formula; space group; method; predicted energy band gap [eV]
CA6; C2/m, #12; ML-HSE; 6.23
HfZrBi; I4mm; ML-HSE; 0.00